Surrogate-model predictions

1. HfSiO4 (I41/amd), W on Si's site next to interstitial vanadium (V, which isn't a vacancy): ML-estimated HSE06 pair binding energy (energy released on pairing) for neutral defects 1.42 eV
2. monoclinic hafnium oxide (P21/c, #14), O–Mo complex (O_i–Mo_Hf): surrogate HSE06 pair binding energy (energy released on pairing) for (Mo_Hf–O_i)′′ from Mo_Hf× + O_i′′ 0.04 eV